These calculated values have been blurred a little, so none is exact.

In this work, the binding energy (positive if they attract) (between neutral defects) for the Si-La pair (Si<sub>Al</sub>–La<sub>Al</sub>) in α-Al<sub>2</sub>O<sub>3</sub> (R-3c) at the approximate HSE level is 0.39 eV.
Result for the In<sub>0.1875</sub>Al<sub>0.0625</sub>Ga<sub>0.75</sub>As–InAlAs (In fraction 0.1875) heterointerface, pseudomorphic on GaAs<sub>0.8125</sub>Sb<sub>0.1875</sub>(001), approximate HSE06+SOC level, electron barrier from the first layer into the second: 0.51 eV.
For the second configuration of the Mo Σ7(123) GB with C segregated to both interstitial site 1 and the tight substitutional site, we find the approximate r2SCAN (VASP, on a learned potential's structure, coarse mesh) segregation energy per defect to be -1.9 eV.
Question: For the Ge/Si(111) interface, what is the conduction band offset (Ge less Si) in approximate HSE? Answer: about 0.44 eV.
Next is NiAl(110)/Li<sub>2</sub>O(110), where approximate r2SCAN+rVV10 with HSE06 band edges puts the electron barrier at about 3.04 eV.
The predicted electron barrier from the first layer into the second for the In<sub>0.375</sub>Al<sub>0.625</sub>As<sub>0.6875</sub>Sb<sub>0.3125</sub>–Al<sub>0.75</sub>Ga<sub>0.25</sub>As<sub>0.25</sub>Sb<sub>0.75</sub> heterointerface, pseudomorphic on InP(001), using approximate HSE06+SOC, is about -0.11 eV.
When V<sub>W</sub>-mediated Ti<sub>W</sub> diffusion in cubic W (Im-3m, bcc) is treated with approximate r²SCAN, the activation energy of diffusion is 6.57 eV.
Note on V<sub>Sc</sub>-mediated Al<sub>Sc</sub> diffusion in cubic scandium oxide Sc<sub>2</sub>O<sub>3</sub> (Ia-3, bixbyite, triply negative): migration barrier (in all three dimensions) with approximate r²SCAN is about 1.64 eV.
Within approximate HSE, the transition level above valence band (-1/-2) for the W-Ca pair (W<sub>Hf</sub>–Ca<sub>Hf</sub>) in monoclinic HfO<sub>2</sub> comes to 4.01 eV.
